# Approximate values from a learned model for materials that may not exist (not first-principles results)

Compound	Space group	System	Method	Remark	Result
Ba<sub>3</sub>Sr/amorphous Al<sub>2</sub>O<sub>3</sub> stack, interfacial oxygen 4.5 nm⁻²	-	-	ML-DFT-r2SCAN	a learned potential made the glass	unrelaxed work of separation 2.5 J/m²
amorphous Te<sub>58</sub>O<sub>25</sub>N<sub>17</sub> (1.921 g/cm3)	-	-	ML-DFT-r2SCAN	a learned potential made the glass	static dielectric constant 27
La<sub>3</sub>InO<sub>6</sub>	No. 36	tin on the indium site, in the growth regime where the defect forms most readily	ML-r2SCAN with HSE06 band edges	further charges may be stable	formation energy with Fermi level in mid gap -0.4 eV
Li<sub>2</sub>PaNpN<sub>4</sub>	No. 119	vacancy on the nitrogen sublattice	ML-r2SCAN with HSE06 band edges	further charges may be stable	transition level above valence band (+1/0) 1.7 eV
interface of NaNbO<sub>3</sub> with BaHf<sub>x</sub>Sn<sub>1−x</sub>O<sub>3</sub> (x = 0.75) on SrTiO<sub>3</sub>(001)	-	-	an ML model of a dielectric-dependent hybrid+SOC	this method failed a lab check	electron barrier from the first layer into the second 2.7 eV
Sc4CoCu	P4/mcc	-	ML-DFT-r2SCAN	-	bulk modulus 76 GPa
interface of In<sub>0.125</sub>Al<sub>0.875</sub>As<sub>0.25</sub>Sb<sub>0.75</sub> with GaAs on GaAs(001)	-	-	ML-HSE06+SOC	this method failed a lab check	hole barrier from the first layer into the second 0.6 eV
ZnAu<sub>5</sub>	No. 65	-	ML-DFT-r2SCAN	-	energy of formation -0.1 eV per atom